Estimated by a model fitted to DFT

Within ML-r²SCAN+rVV10, tetragonal Mn$_2$Au(110) on top of orthorhombic YGe$_3$(010) is found to have a work of separation of 2.46 J m-2.